Approximate values from a learned model for real and hypothetical materials (not calculations).

compound; space group; method; remark; highest-frequency Γ mode without LO–TO splitting [cm^-1]
trigonal U2(PtO3)3; #164; ML-DFT (r2SCAN); without LO-TO splitting; 719